Estimated by a model fitted to DFT

| Compound | Space group | System | Method | Remark | Result |
|---|---|---|---|---|---|
| wurtzite gallium mononitride | - | O–Y defect pair (O$_\text{i}$–Y$_\text{Ga}$) | estimated HSE | shallow levels aren't counted | charge-state transition level (+/0) referenced to the VBM 0.37 eV |
| sphalerite zinc telluride | - | vacancy–Ag defect pair (VZn–AgZn) | surrogate HSE | shallow levels aren't counted | charge-state transition level (2-/3-) referenced to the VBM 1 eV |
| monoclinic gallium sesquioxide | - | Ti–P defect pair (TiGa–PGa) | ML-estimated HSE | shallow levels aren't counted | charge-state transition level (+/0) referenced to the VBM 3.78 eV |
| quartz (silicon(IV) oxide) | No. 154 | O–Si defect pair (O$_\text{i}$–Si$_\text{O}$) | ML-HSE | shallow levels aren't counted | charge-state transition level (3+/2+) referenced to the VBM 0.63 eV |
| bixbyite diindium trioxide | No. 206 | Zn–Y defect pair (ZnIn–YIn) | ML-estimated HSE | shallow levels aren't counted | charge-state transition level (+/0) referenced to the VBM 0.59 eV |
| rhombohedral perovskite lanthanum aluminium oxide | - | Mo–Mo defect pair (MoLa–MoLa) | ML-predicted HSE | shallow levels aren't counted | charge-state transition level (2-/3-) referenced to the VBM 5.15 eV |
| sapphire (aluminum(III) oxide) | - | Zn–P defect pair (ZnAl–PO) | surrogate HSE | shallow levels aren't counted | charge-state transition level (4+/3+) referenced to the VBM 1.38 eV |
| monoclinic ZrO2 | P21/c | La on Zr's site next to interstitial N | ML-estimated HSE | shallow levels aren't counted | charge-state transition level (3+/2+) referenced to the VBM 0.44 eV |
| HfZrO4 | Pc | Zn on Hf's site next to interstitial H, an ordered alloy | ML-estimated HSE | shallow levels aren't counted | charge-state transition level (+/-) referenced to the VBM 0.94 eV |
| beta-trisilicon tetranitride | - | Sn–Si defect pair (SnSi–SiN) | estimated HSE | shallow levels aren't counted | charge-state transition level (2+/+) referenced to the VBM 1.53 eV |
| w-aluminium nitride | - | Na–Ga defect pair (NaAl–GaAl) | estimated HSE | shallow levels aren't counted | charge-state transition level (0/-) referenced to the VBM 1.2 eV |
| indium gallium zinc oxide (InGaZnO$_{4}$) | No. 10 | Zn–Fe defect pair (ZnGa–FeZn), long-range-ordered alloy | surrogate HSE | shallow levels aren't counted | charge-state transition level (0/-) referenced to the VBM 2.6 eV |
| ZB indium monophosphide | - | Sb–I defect pair (SbIn–IP) | ML-predicted HSE | shallow levels aren't counted | charge-state transition level (2+/+) referenced to the VBM 0.79 eV |
| elemental silicon-I | - | Fe–Sn defect pair (Fe$_\text{i}$–Sn$_\text{Si}$) | ML-predicted HSE | shallow levels aren't counted | charge-state transition level (+/0) referenced to the VBM 0.79 eV |
| cubic gallium monoarsenide | - | Mg–Ga defect pair (MgGa–GaAs) | ML-predicted HSE | shallow levels aren't counted | charge-state transition level (+/0) referenced to the VBM 0.13 eV |
| monoclinic hafnium(IV) oxide | No. 14 | Na–Ba defect pair (Na$_\text{i}$–Ba$_\text{Hf}$) | ML-predicted HSE | shallow levels aren't counted | charge-state transition level (+/-) referenced to the VBM 1.39 eV |
| wurtzite zinc monoxide | No. 186 | H–As defect pair (H$_\text{i}$–As$_\text{O}$) | ML-HSE | shallow levels aren't counted | charge-state transition level (2+/+) referenced to the VBM 0.38 eV |
| 2H-tungsten(IV) selenide | - | Nb–Mg defect pair (NbW–MgW) | estimated HSE | shallow levels aren't counted | charge-state transition level (-/2-) referenced to the VBM 0.88 eV |
| carbon (C) | No. 227 | Cd–vacancy pair (VC–CdC) | ML-estimated HSE | shallow levels aren't counted | charge-state transition level (2-/3-) referenced to the VBM 4.42 eV |
| disilicon dinitride oxide (Si$_{2}$N$_{2}$O) | No. 36 | Sc–Re defect pair (ScSi–ReSi) | ML-estimated HSE | shallow levels aren't counted | charge-state transition level (0/-) referenced to the VBM 3.76 eV |
| cubic boron monoarsenide | No. 216 | C–N defect pair (C$_\text{i}$–N$_\text{As}$) | ML-HSE | shallow levels aren't counted | charge-state transition level (+/0) referenced to the VBM 0.36 eV |
| zinc-blende SiGe | F-43m | Se on Ge's site next to Sn on Si's site, an ordered alloy | ML-predicted HSE | shallow levels aren't counted | charge-state transition level (+/0) referenced to the VBM 0.71 eV |
| 4H-SiC | P63mc | vanadium (V, which isn't a vacancy) on C's site next to vanadium (V, which isn't a vacancy) on Si's site | ML-HSE | shallow levels aren't counted | charge-state transition level (3+/2+) referenced to the VBM 0.01 eV |
| cubic Sc2O3 | Ia-3 | N on O's site next to Se on O's site | ML-predicted HSE | shallow levels aren't counted | charge-state transition level (5+/4+) referenced to the VBM 0.75 eV |